| Compound | Space group | Case | Theory | Remark | Result |
|---|---|---|---|---|---|
| glassy 69Sc2O3·23P2O5·8La2O3 | - | - | ML-r2SCAN with HSE06's shift | a learned potential made the glass; this method failed a lab check | predicted Tauc-plot optical bandgap 5.76 eV |
| SrSc2Mg9 | R-3m | (0001) surface | ML-DFT-r2SCAN | - | vacuum work function 3.18 eV |
| Ga3AlSb4 | I-42m | Al/Ga site exchange, charge: 0 | ML-r2SCAN+rVV10 | - | ΔE for site exchange of a nearby atom pair 0.01 eV |
| GaGe | Pbca | - | ML-DFT-r2SCAN | - | K0 68 GPa |
| Zn8TeSe2S5 | I-4 | - | ML-G0W0 with spin-orbit coupling | - | predicted bandgap 2.99 eV |
| CaTaCo8Ni2 | Fm-3m | - | ML-DFT-r2SCAN | - | unscreened plasma frequency 3.14 eV |
| orthorhombic LaCrO3(110)/cubic LaCd(100) | - | - | ML-r2SCAN+rVV10 | this method failed a lab check | work per unit area to separate the interface into two free surfaces 2.80 J/m2 |
| C15 MgCu2(100) on cubic KZnF3(100) | - | - | ML-r2SCAN+rVV10 with HSE06 band edges | this method failed a lab check | n-type SBH 1.20 eV |
| Fe(110) on HfO2(001) (tetragonal zirconia structure) | - | - | ML-r2SCAN+rVV10 | this method failed a lab check | reversible work per unit area to separate the interface into two free surfaces 1.79 J/m2 |
| Y5Bi3O12 | Im-3m | - | ML-DFT-HSE06 | - | clamped-ion dielectric permittivity ε(∞) 4.36 |
| Ta host with Mg solute at T = 550 K | - | - | ML-DFT-r2SCAN | - | GB segregation free energy -0.64 eV |
| amorphous Ti83W9Zr8 oxide | - | - | ML-r2SCAN+rVV10 | a learned potential made the glass | formation energy E_f -3.20 eV per atom |
| orthorhombic PtSi(100) on orthorhombic Ag2SiO3(011) | - | - | ML-r2SCAN+rVV10 with HSE06 band edges | this method failed a lab check | n-type SBH 0.43 eV |
| junction between In0.4375Ga0.5625As0.75Sb0.25 and In0.1875Al0.8125As0.125Sb0.875 grown on GaSb(110) | - | - | ML-HSE06+SOC | this method failed a lab check | conduction-band offset (In0.1875Al0.8125As0.125Sb0.875 minus In0.4375Ga0.5625As0.75Sb0.25) 1.30 eV |
| tetragonal HgCdTe2(100) [zincblende (110)]/antifluorite Na2Te(110) | - | - | ML-r2SCAN+rVV10 | this method failed a lab check | work per unit area to separate the interface into two free surfaces 0.49 J/m2 |
| Cs2BeH4 | P63/mcm | - | ML-DFT-HSE06 | - | predicted bandgap 4.80 eV |
| GaAs/amorphous Mn0.8La0.2O1.9 interface | - | - | ML-r2SCAN with hybrid band edges | a learned potential made the glass; this method failed a lab check | conduction-band offset (Mn0.8La0.2O1.9 minus GaAs) 0.60 eV |
| (110) CoPd2Al3 surface | P4/mmm | - | ML-DFT-r2SCAN | - | vacuum work function 4.85 eV |
| (10-11) Ti6SeO2 surface | P-31m | - | ML-DFT-r2SCAN | - | vacuum work function 3.21 eV |
| cubic ZrRu(100) on tetragonal CaMoO4(112) | - | - | ML-r2SCAN+rVV10 with HSE06 band edges | this method failed a lab check | n-type SBH 0.35 eV |
| CaMg8Hg3S12 | P-1 | - | ML-r2SCAN and r2SCAN+rVV10 | - | static dielectric constant ε0 12.2 |
| Sr2Co2O5 | Pbam | (130) surface | ML-DFT-r2SCAN | - | ionisation energy 4.09 eV |
| (401) Sc5Fe surface | C2/m | - | ML-RPBE | - | energy of hydrogen adsorption with the revised Perdew–Burke–Ernzerhof (RPBE) functional -0.96 eV |
| K3UNb2O9 | P-3m1 | - | ML-r2SCAN+rVV10, without spin-orbit coupling, averaged at 300 K, over all directions | - | average hole effective mass 14.6 m_0 |